Surrogate-model predictions

C2/c CaGa$_4$O$_7$(100) covered by P6$_3$/mmc Re(0001) | estimated r2SCAN+rVV10 (remark: this method failed a lab check: work of separation) | ideal work of separation (W$_{sep}$) 2.18 J/m²
Fm-3m BaO(100) covered by Fd-3m Si(110) | estimated r2SCAN+rVV10 | ideal work of separation (W$_{sep}$) 1.1 J/m²
P4/nmm HfSiS(001) covered by Pm-3m NbIr$_3$(100) | estimated r2SCAN+rVV10 | ideal work of separation (W$_{sep}$) 2.47 J/m²
Pn-3m SiC$_2$N$_4$(110) covered by P4$_2$/m PdS(110) | estimated r2SCAN+rVV10 | ideal work of separation (W$_{sep}$) 1.11 J/m²